# Approximate values from a learned model for possibly hypothetical materials

Compound & Theory & Remark & Estimated Tauc optical gap [eV] \\
\hline
amorphous Ta45B42Al13 oxide & ML-r2SCAN with HSE06's shift & a learned potential made the glass; this method failed a lab check & 4.97 \\
melt-quenched amorphous Ag$_4$As$_{33}$S$_{63}$ & ML-r2SCAN with HSE06's shift & a learned potential made the glass; this method failed a lab check & 1.91 \\
melt-quenched amorphous Mg$_{0.49}$B$_{0.31}$P$_{0.2}$O$_{1.455}$ & ML-r2SCAN with HSE06's shift & a learned potential made the glass; this method failed a lab check & 6.59 \\
amorphous Si80B12Li8 oxide & ML-r2SCAN with HSE06's shift & a learned potential made the glass; this method failed a lab check & 7.78 \\
melt-quenched amorphous Si$_{0.47}$Zr$_{0.31}$Ca$_{0.14}$B$_{0.08}$O$_{1.82}$ & ML-r2SCAN with HSE06's shift & a learned potential made the glass; this method failed a lab check & 5.75 \\
amorphous Ti90Al10 oxide & ML-r2SCAN with HSE06's shift & a learned potential made the glass; this method failed a lab check & 4.01 \\
melt-quenched amorphous La$_{0.53}$Zr$_{0.34}$Nb$_{0.13}$O$_{1.8}$ & ML-r2SCAN with HSE06's shift & a learned potential made the glass; this method failed a lab check & 4.77 \\
amorphous Al62Si19Ti19 oxide & ML-r2SCAN with HSE06's shift & a learned potential made the glass; this method failed a lab check & 4.41 \\
melt-quenched amorphous La$_{0.58}$Si$_{0.17}$Nb$_{0.14}$P$_{0.11}$O$_{1.835}$ & ML-r2SCAN with HSE06's shift & a learned potential made the glass; this method failed a lab check & 4.92 \\
melt-quenched amorphous Ti$_{0.63}$Bi$_{0.2}$Zr$_{0.17}$O$_{1.9}$ & ML-r2SCAN with HSE06's shift & a learned potential made the glass; this method failed a lab check & 3.82 \\
melt-quenched amorphous Hf$_{0.63}$Sc$_{0.37}$O$_{1.815}$ & ML-r2SCAN with HSE06's shift & a learned potential made the glass; this method failed a lab check & 5.44 \\
melt-quenched amorphous W$_{0.92}$P$_{0.08}$O$_{2.96}$ & ML-r2SCAN with HSE06's shift & a learned potential made the glass; this method failed a lab check & 3.92 \\
melt-quenched amorphous Hf$_{0.69}$Ti$_{0.17}$La$_{0.14}$O$_{1.93}$ & ML-r2SCAN with HSE06's shift & a learned potential made the glass; this method failed a lab check & 4.44 \\
melt-quenched amorphous Ti$_{0.53}$Nb$_{0.41}$Si$_{0.06}$O$_{2.205}$ & ML-r2SCAN with HSE06's shift & a learned potential made the glass; this method failed a lab check & 4.10 \\
melt-quenched amorphous Si$_{0.79}$Ba$_{0.17}$Al$_{0.04}$O$_{1.81}$ & ML-r2SCAN with HSE06's shift & a learned potential made the glass; this method failed a lab check & 6.51 \\
melt-quenched amorphous Ca$_{0.86}$Al$_{0.14}$O$_{1.07}$ & ML-r2SCAN with HSE06's shift & a learned potential made the glass; this method failed a lab check & 4.55 \\